{"formula": "monolayer PbI2 on ZrSiTe", "xc": "ML-r²SCAN+rVV10 with HSE06 band edges", "remark": "this method failed a lab check", "electron barrier [eV]": 0.71}
{"formula": "MoSe2 monolayer on an Ir(111) electrode", "xc": "ML-r²SCAN+rVV10 with HSE06 band edges", "remark": "this method failed a lab check", "electron barrier [eV]": 0.90}
{"formula": "WSSe monolayer (S side down) on a Fe(100) electrode", "xc": "ML-r²SCAN+rVV10 with HSE06 band edges", "remark": "this method failed a lab check", "electron barrier [eV]": 0.44}
{"formula": "MoSSe monolayer (Se side down) on a Td-WTe2 electrode", "xc": "ML-r²SCAN+rVV10 with HSE06 band edges", "remark": "this method failed a lab check", "electron barrier [eV]": 0.97}
{"formula": "PtTe2 monolayer on a Td-MoTe2 electrode", "xc": "ML-r²SCAN+rVV10 with HSE06 band edges", "remark": "this method failed a lab check", "electron barrier [eV]": 0.85}
{"formula": "MoS2 monolayer on a ZrTe2 electrode", "xc": "ML-r²SCAN+rVV10 with HSE06 band edges", "remark": "this method failed a lab check", "electron barrier [eV]": 0.82}
{"formula": "MoS2 monolayer on a Cd(0001) electrode", "xc": "ML-r²SCAN+rVV10 with HSE06 band edges", "remark": "this method failed a lab check", "electron barrier [eV]": 0.23}
{"formula": "monolayer WSSe (S side down) on Co(10-10)", "xc": "ML-r²SCAN+rVV10 with HSE06 band edges", "remark": "this method failed a lab check", "electron barrier [eV]": 0.56}
{"formula": "ZrS3 monolayer on a Ru(10-11) electrode", "xc": "ML-r²SCAN+rVV10 with HSE06 band edges", "remark": "this method failed a lab check", "electron barrier [eV]": 0.12}
{"formula": "monolayer WSSe (S side down) on Os(0001)", "xc": "ML-r²SCAN+rVV10 with HSE06 band edges", "remark": "this method failed a lab check", "electron barrier [eV]": 0.65}
{"formula": "SnSe monolayer on a Sb(0001) electrode", "xc": "ML-r²SCAN+rVV10 with HSE06 band edges", "remark": "this method failed a lab check", "electron barrier [eV]": 0.89}
{"formula": "MoTe2 monolayer on a WSi2(110) electrode", "xc": "ML-r²SCAN+rVV10 with HSE06 band edges", "remark": "this method failed a lab check", "electron barrier [eV]": 0.55}
{"formula": "MoTe2 monolayer on a Zn(10-10) electrode", "xc": "ML-r²SCAN+rVV10 with HSE06 band edges", "remark": "this method failed a lab check", "electron barrier [eV]": 0.61}
{"formula": "monolayer PbI2 on Au(100)", "xc": "ML-r²SCAN+rVV10 with HSE06 band edges", "remark": "this method failed a lab check", "electron barrier [eV]": 0.24}
{"formula": "GeS monolayer on a Ti(0001) electrode", "xc": "ML-r²SCAN+rVV10 with HSE06 band edges", "remark": "this method failed a lab check", "electron barrier [eV]": 1.35}
{"formula": "monolayer MoSSe (Se side down) on TiN(100)", "xc": "ML-r²SCAN+rVV10 with HSE06 band edges", "remark": "this method failed a lab check", "electron barrier [eV]": 0.26}